compound, space group, system, functional, remark, result
NbAu2 (11-20)/Sb2Se3 (100), -, -, ML-r2SCAN+rVV10, this method failed a lab check, work of separation per unit area 1.56 J/m²
AlSb/CdTe on CdTe(001), -, -, ML-HSE06 + spin-orbit coupling, this method failed a lab check, conduction band discontinuity ΔEc (positive if higher in the second layer) -0.36 eV
ZnS (110) with a Be5Au overlayer, -, -, ML-r2SCAN meta-GGA, -, interfacial energy per unit area (γ_int) 0.61 J/m²
SrCuAs2O7, P21/c, "neutral Sr vacancy (V_Sr), at the Sr-rich extreme", ML-r2SCAN meta-GGA, -, defect formation energy 11.18 eV
SrPt3Ag2, Cmmm, -, ML-r2SCAN meta-GGA, -, bulk modulus B 130 GPa
LaGa6, C2/m, (11-2) facet, ML-RPBE, -, RPBE-calculated oxygen adsorption energy ΔE_O* -0.67 eV
AuSb2 on diamond(110), -, -, ML-r2SCAN meta-GGA, -, interfacial energy per unit area (γ_int) 4.27 J/m²
U2Zr7C5N4, Immm, "vacancy-mediated N self-diffusion, path: the easiest", ML-r2SCAN on a learned potential's paths, -, Em 3.56 eV
Pr2ZrSe5, Pnma, -, ML-HSE06 hybrid DFT, 4f levels left out, estimated electronic band gap 1.41 eV
Mg3MoN4, Pmn21, Fe incorporated on the Mg sublattice (Fe_Mg), ML-HSE06 hybrid DFT, further charges may be stable, ε(0/+) − Ev 2.23 eV
C19H16N2O4, P1, -, ML-r2SCAN+rVV10, -, shear elastic modulus 5.3 GPa
"amorphous SiO2/HfO2 with a mixed-oxide dipole layer (75% Y, 25% Te)", -, -, ML-r2SCAN meta-GGA, a learned potential made the glass; this method failed a lab check; the HfO2 is largely crystalline, threshold voltage shift -0.432 V